Machine-learning estimates, not calculations

Q: What does ML-estimated r2SCAN+rVV10 give for TbN (100) deposited on RbF (100)?
A: The ideal work of separation is 0.39 J/m².

Task: estimate the ML-estimated r2SCAN+rVV10 result for Pmmn Cu3Al(001) on P63/mmc BN(0001) (remark: this method failed a lab check: work of separation).
Answer: ideal work of separation 0.54 J/m²

Q: What does ML-estimated r2SCAN+rVV10 give for Pm-3m AuZn(110) on P63/mmc Mg(10-10)?
A: The ideal work of separation is 2.06 J/m².

Task: estimate the ML-estimated r2SCAN+rVV10 result for Rb₂TeCl₆ (111) deposited on hexagonal BN (0001).
Answer: ideal work of separation 0.25 J/m²